# ML estimates for known or invented materials

Crystal & Space group & Case & Theory & Remark & Result \\
\hline
Cu2Ga2O5 (copper gallium oxide) & P-1 & (011) surface, from the bulk band edges & ML-r²SCAN & - & ionization potential 6.2 eV \\
SrNi2Ga2 intermetallic & I4/mmm & - & ML-r²SCAN & - & formation energy -0.4 eV/atom \\
B impurity in Al at T = 500 K & - & - & ML-r²SCAN & - & free energy of segregation to grain boundaries -0.8 eV \\
Ti3Be3AgBi intermetallic & P42/mmc & - & ML-GGA-PBEsol & - & resistivity at 300 K 50 μΩ cm \\
Cs2CaSe2O6(20-25) slab & R-3m & - & ML-r²SCAN & - & surface energy 0.3 J/m2 \\
RhNiSi (rhodium nickel silicide) & P63/mmc & neutral vacancy on the nickel sublattice (V_Ni), Ni-rich chemical potentials & ML-r²SCAN & - & formation energy 0.8 eV \\
BaWTeS5F2 & P21/c & W on Te's site & ML-r²SCAN with HSE06 band edges & further charges may be stable & transition level above valence band (+1/0) 1.4 eV \\
body-centered cubic Na (110)/orthorhombic SiS2 (110) junction, fit 2 & - & - & ML-r²SCAN+rVV10 & this method failed a lab check & work of separation 0.2 J/m² \\